crystal & space group & method & ε(0) \\
\hline
Sr$_3$Sc$_3$Ge$_2$SbO$_{14}$ & P321, no. 150 & ML-r²SCAN & 14.7 \\
CsSbBrF$_3$ & P$\bar{1}$, no. 2 & ML-r²SCAN & 8.7 \\
IrAsSb & P2$_1$/c, no. 14 & ML-r²SCAN & 26.8 \\
Sr$_2$BeSi$_2$S$_7$ & P$\bar{4}$2$_1$m, no. 113 & ML-r²SCAN & 8.6 \\
Hg$_3$Se$_2$S & P2$_1$, no. 4 & ML-r2SCAN and r2SCAN+rVV10 & 22.6 \\
Ag$_2$Ti(IO$_3$)$_6$ & R$\bar{3}$, no. 148 & ML-r²SCAN & 22.5 \\
V$_9$Zn$_9$B$_6$Ir$_5$O$_{48}$ & P2/c, no. 13 & ML-r2SCANh & 16.2 \\
LiSr3AuO6 & R-3c & ML-r²SCAN & 13.6 \\
Mg$_3$Tl$_6$SiGe$_9$O$_{20}$ & C2/c, no. 15 & ML-r²SCAN & 14.0 \\
MgTaNbO$_6$ & P$\bar{3}$1c, no. 163 & ML-r2SCAN+U and HSE06 & 26.6 \\
ZnCd$_4$Te$_5$ & R3m, no. 160 & ML-r2SCAN and r2SCAN+rVV10 & 10.4 \\
beta-Cs$_2$SO$_4$ & - & ML-r²SCAN & 7.0 \\
CuIn$_{24}$As$_7$Se$_{48}$ & P1, no. 1 & ML-r2SCAN and r2SCAN+rVV10 & 15.8 \\
KLi2PS4 & I-42m & ML-r2SCAN and r2SCAN+rVV10 & 6.7 \\
Na2CeF6 & C2 & ML-r²SCAN & 9.7 \\
Sr7CaPt2O12 & R32 & ML-r²SCAN & 13.2 \\
CaU$_2$Ga$_2$O$_{10}$ & P4/ncc, no. 130 & ML-r²SCAN & 15.6 \\
RbCoCr$_2$O$_8$ & C2/m, no. 12 & ML-r²SCAN & 7.6 \\
Nd3Ga5TiO14 & P3 & ML-r²SCAN & 29.0 \\
Y$_2$IrO$_6$ & P2$_1$2$_1$2$_1$, no. 19 & ML-r2SCANh & 17.6 \\
Cu$_2$ScLaO$_6$ & #2 & ML-r2SCAN+U and HSE06 & 16.1 \\
Ba$_2$Fe(OH)$_6$ & P2$_1$/c, no. 14 & ML-r2SCAN+U, with HSE06's ε∞ & 14.0 \\
Li4Mn2Si3O10 & C2/c & ML-r2SCAN+U, with HSE06's ε∞ & 7.5 \\
LaNdMoO$_6$ & Aea2, no. 41 & ML-r2SCAN+U, with HSE06's ε∞ & 16.2 \\